Estimates, from a fitted model

# ML-estimated shear modulus [GPa]
elemental fluorine (F), 3.5
Ti3Si0.36Ge0.64C2, 130
CrPd, 79
Ti3Ga0.1Ge0.9C2, 130